bilayer of ThNCl; ML-r2SCAN+rVV10 (remark: this method failed a lab check); work of separation: 0.422 J m⁻²
bilayer of SrBr2; ML-r2SCAN+rVV10 (remark: this method failed a lab check); work of separation: 0.219 J m⁻²
bilayer of P2SO6; ML-r2SCAN+rVV10 (remark: this method failed a lab check); work of separation: 0.230 J m⁻²
bilayer of CuTeBr; ML-r2SCAN+rVV10 (remark: this method failed a lab check); work of separation: 0.318 J m⁻²
bilayer of HfI4; ML-r2SCAN+rVV10 (remark: this method failed a lab check); work of separation: 0.206 J m⁻²
bilayer InO(OH)2; ML-r2SCAN+rVV10 (remark: this method failed a lab check); work of separation: 0.713 J m⁻²
bilayer of La2PI2; ML-r2SCAN+rVV10 (remark: this method failed a lab check); work of separation: 0.207 J m⁻²
bilayer of TaCoTe2; ML-r2SCAN+rVV10 (remark: this method failed a lab check); work of separation: 0.372 J m⁻²
bilayer SiTe2; ML-r2SCAN+rVV10 (remark: this method failed a lab check); work of separation: 0.296 J m⁻²
bilayer of BaBr2; ML-r2SCAN+rVV10 (remark: this method failed a lab check); work of separation: 0.264 J m⁻²
bilayer of Bi2Se2Te; ML-r2SCAN+rVV10 (remark: this method failed a lab check); work of separation: 0.292 J m⁻²
bilayer of MgVSO3F3; ML-r2SCAN+rVV10 (remark: this method failed a lab check); work of separation: 0.359 J m⁻²